formula & symmetry & method & Debye temperature [K] \\
\hline
Sr$_2$LaCoO$_5$ & Ccce, no. 68 & ML-r2SCAN+U & 413 \\
BaRbAuGeS4 & C2 & ML-r2SCAN+rVV10 & 176 \\